Estimates, from a fitted model

Columns: ML-estimated melting point T_m [K]; ML-estimated volume per atom [Å³/atom]; ML-estimated formation energy [eV/atom]; ML-estimated bulk modulus [GPa]; ML-estimated θ_D [K]
SrLaTeBrCl2, 1200, 29.9, -2.40, 39, 204
B7Nb5, 3100, 10.31, -0.81, 270, 795
CdSn, 460, 24.7, -0.01, 46, 132
DyYO3, 2500, 14.35, -3.91, 150, 445
FeGePd, 1100, 13.99, -0.30, 150, 275
Sm2MgPt2, 1700, 22.4, -1.00, 90, 213
SPd2, 1200, 15.41, -0.27, 140, 238
Sc57Mo13, 1500, 22.4, -0.07, 70, 333
K0.39Cs0.61Cl, 890, 35.8, -2.28, 17, 167
Tl2SeBr6, 680, 31.3, -0.54, 19, 124
V5Sn3, 1600, 16.74, -0.18, 120, 344
SrRu0.98Nb0.02O3, 1900, 12.11, -2.09, 180, 408
MgRu, 1500, 15.69, -0.02, 130, 359
Na3Mg13, 730, 26.4, 0.02, 27, 352
Sc2Ge, 2200, 20.4, -0.88, 90, 420
NaSeZrN, 1700, 17.63, -1.55, 77, 369
LiS3, 560, 19.69, -0.59, 20, 289
arsenic trifluoride, 300, 16.48, -2.19, 9, 186
V2Ca2S7, 1200, 20.9, -1.36, 45, 299
Ba2NbO3N, 1800, 16.98, -2.65, 90, 339
Cs11La, 340, 104.0, -0.05, 2.4, 44.3
ZnHI, 510, 25.0, -0.37, 15, 155
CaSn2, 1100, 29.1, -0.51, 39, 230
RbPSeC, 590, 28.4, -0.25, 14, 142
Na8CeO6, 1300, 14.18, -2.01, 58, 460
Pr0.08Gd0.92S1.007O0.015, 2400, 21.9, -2.30, 100, 269
Cr7Fe3PS16, 1500, 17.53, -0.75, 80, 380
KNa8I3N6 (Pm-3m), 800, 21.8, -0.59, 23, 250
Pr6InFe2, 960, 27.8, -0.20, 43, 177
Zr0.6Sc0.4O1.9009, 2600, 11.70, -3.81, 180, 624
NbGaCu2, 1300, 13.91, -0.19, 150, 297
AuGdGeO5, 1500, 13.29, -2.05, 120, 330